CuCr₀.₉Sn₁.₁S₄ [Fd-3m] / ML-estimated total thermal conductivity / 1.49 W/(m K)

HfAl₁.₀₇Zn₁.₉₃ / ML-estimated formation enthalpy / -0.43 eV per atom

Be2EuH6 / ML-estimated linear thermal expansion coefficient / 14.5 10⁻⁶/K

Mg₀.₆₂Zn₀.₃₈Te / ML-estimated forbidden gap / 3.05 eV